1. film of PrOCl(001) on ZnPtF₆(011̄2): ML-r2SCAN+rVV10 (remark: this method failed a lab check) work per unit area to separate the interface into two free surfaces 0.3 J/m2
2. melt-quenched amorphous Al₁₀Ge₁₀Te₈₀: ML-HSE06 hybrid DFT (remark: a learned potential made the glass) estimated band gap (tail states excluded) 1.3 eV
3. BaBi2O4 (C2/c), (100) surface: ML-r2SCAN meta-GGA ionization energy 4.8 eV
4. SnO(001) on As₂Te₃(100): ML-r2SCAN+rVV10 with HSE06 band edges valence band discontinuity ΔE_v (positive if higher in SnO) 0.4 eV
5. Ag(111) on top of Bi₂SiO₅(110): ML-r2SCAN+rVV10 with HSE06 band edges (remark: this method failed a lab check) n-type Schottky barrier 1.4 eV
6. a-Ni₈₀Ca₁₁Al₉: ML-r2SCAN meta-GGA (remark: a learned potential made the glass) formation energy E_f 0.0 eV/atom
7. GeSe (Pnnm): ML-HSE06 hybrid DFT estimated bandgap 1.2 eV
8. Ga₂SiN₃ (P2₁/c, no. 14), (111) surface plane: ML-r2SCAN meta-GGA surface formation energy 1.5 J/m2